{"formula": "triclinic Ba9Sr2Ta4O21", "sg": "P-1", "case": "Ca interstitial", "xc": "an ML model of the study of a defect (r2SCAN, against HSE06's band edges)", "remark": "further charges may be stable", "defect formation energy E_f (EF at midgap, most favorable chemical potentials) [eV]": 0.52}
{"formula": "trigonal La5Rh3Se2", "sg": "P-3m1", "xc": "ML-r2SCAN", "bulk modulus B [GPa]": 69}
{"formula": "CsTlTiO3", "sg": "Cmcm", "xc": "ML-r2SCAN", "electronic dielectric permittivity εel (r2SCAN meta-GGA)": 3.99}
{"formula": "Bi2Se3 (2L)", "xc": "ML-r2SCAN+rVV10", "remark": "this method failed a lab check", "reversible work of separation per unit interface area [J/m^2]": 0.287}
{"formula": "amorphous Al62Si26B12 oxide", "xc": "ML-r2SCAN with HSE06's shift", "remark": "a learned potential made the glass; this method failed a lab check", "predicted Tauc band gap [eV]": 6.18}
{"formula": "amorphous As50Sb11Se4S35", "xc": "ML-HSE06", "remark": "a learned potential made the glass", "predicted band gap excluding tail states [eV]": 2.05}
{"formula": "tetragonal BiAlO3", "sg": "I4/m", "case": "neutral O vacancy, O-rich", "xc": "ML-r2SCAN", "formation energy [eV]": 4.32}
{"formula": "Hf0.5Ti0.5S1.45N0.36/GaN gate stack", "xc": "ML-r2SCAN with hybrid band edges", "remark": "a learned potential made the glass; this method failed a lab check", "ΔEc (insulator relative to the semiconductor) [eV]": 0.51}
{"formula": "Immm Nb3B4(001) on I41/amd ScPO4(110)", "xc": "ML-r2SCAN+rVV10", "remark": "this method failed a lab check", "work of separation (WoS) [J/m^2]": 1.54}
{"formula": "cubic La8TaNiGe2", "sg": "F-43m", "xc": "ML-r2SCAN", "unscreened plasma frequency [eV]": 1.56}
{"formula": "orthorhombic BaCaPdF6", "sg": "Aea2", "case": "at 300 K", "xc": "ML-r2SCAN", "lattice thermal conductivity without isotope scattering [W m-1 K-1]": 1.46}
{"formula": "rhombohedral CuInO2(01-12) with an anti-bixbyite Mg3P2(100) overlayer", "xc": "ML-r2SCAN+rVV10 with HSE06 band edges", "ΔEv (film relative to the substrate) [eV]": 0.43}
{"formula": "orthorhombic BiCa2O2(AsO4)", "sg": "Cmcm", "case": "(130) face", "xc": "ML-r2SCAN+rVV10", "ionization energy [eV]": 5.33}
{"formula": "TaNi2/Ge(111)", "xc": "ML-r2SCAN with HSE06 band edges", "remark": "this method failed a lab check", "φBn [eV]": 0.58}
{"formula": "amorphous Ge28Te16Se31S25", "xc": "ML-r2SCAN+rVV10", "remark": "a learned potential made the glass", "E [GPa]": 15.6}
{"formula": "monoclinic Ba3LiFe2Ag2Pd6(001) slab", "sg": "C2/m", "xc": "ML-r2SCAN", "WF [eV]": 2.38}
{"formula": "Pd2C", "sg": "Amm2", "xc": "ML-r2SCAN", "unscreened plasma frequency [eV]": 4.36}
{"formula": "Ta(110) on TiC(110) (rock salt structure)", "xc": "ML-r2SCAN+rVV10", "remark": "this method failed a lab check", "interfacial cleavage energy [J/m^2]": 5.56}
{"formula": "tetragonal BiZrPd6", "sg": "P4/mmm", "xc": "ML-r2SCAN", "elastic shear modulus [GPa]": 52}
{"formula": "amorphous (ZnO)0.456(SiO2)0.278(In2O3)0.139(Y2O3)0.127", "xc": "ML-r2SCAN with HSE06's shift", "remark": "a learned potential made the glass; this method failed a lab check", "predicted Tauc band gap [eV]": 3.49}
{"formula": "cubic Sr3LaTe4", "sg": "Pm-3m", "xc": "ML-r2SCAN", "elastic shear modulus [GPa]": 24.8}
{"formula": "Pt2Ga3/AlGaN2(000-1)", "xc": "ML-r2SCAN with HSE06 band edges", "remark": "this method failed a lab check", "φBn [eV]": 2.19}
{"formula": "ML PtTe2 in contact with As(0001)", "xc": "ML-r2SCAN+rVV10 with HSE06 band edges", "remark": "this method failed a lab check", "φBn [eV]": 0.44}
{"formula": "monoclinic Ti2Nb4C3As3", "sg": "C2/c", "xc": "ML-r2SCAN", "formation energy per atom [eV/atom]": -0.87}